These calculated values have been blurred a little, so none is exact

approximate HSE06 predicts that the nearest-neighbour pair of one Ca atom in place of a host Hf atom and C occupying one O site in monoclinic HfO2 has an association energy for C_O(+4) + Ca_Hf(-2) → C_O–Ca_Hf(+2) of 2.1 eV.

approximate HSE06 predicts that B on Mg's site next to Ga on Mg's site in rock-salt MgO (remark: B_Mg–Ga_Mg(-3) has rearranged away from the named sites; the host may rearrange around B_Mg–Ga_Mg(-3); some electrons of B_Mg–Ga_Mg(-3) may be the host's own; some electrons of B_Mg(-2) may be the host's own) has a binding energy associated with B_Mg(-2) + Ga_Mg(-1) → B_Mg–Ga_Mg(-3) of 1.42 eV.

approximate HSE06 predicts that the O-on-N substitution immediately neighbouring the N_i defect in wurtzite AlN in P63mc has a E_B (neutral) of 3.72 eV.

approximate HSE06 gives N replacing a C atom beside N on the C site in cubic diamond (C) a binding energy for N_C(0) + N_C(+1) → N_C–N_C(+1) of 1.49 eV.

approximate HSE06 gives a complex of substitutional Ga on the Zn sublattice and Hf replacing an In atom in InGaZnO4 in P2/m (an ordered alloy) a neutral binding energy of -0.05 eV.

approximate HSE06 predicts that the N-on-O substitution immediately neighbouring Hf at a site normally held by In in cubic In2O3 (remark: Hf_In–N_O(+3) has rearranged away from the named sites) has a defect-pair binding energy for Hf_In(+1) + N_O(+2) → Hf_In–N_O(+3) of -0.63 eV.

approximate HSE06 predicts that the H_i-H_i complex in wurtzite BeO has a binding energy in the neutral charge state of 4.12 eV.

approximate HSE06 gives the nearest-neighbour pair of the Na_Sn substitutional defect and the H_i defect in alpha-SnO in P4/nmm a fixed-charge binding energy for Na_Sn(-1) + H_i(+1) → Na_Sn–H_i(0) of 0.29 eV.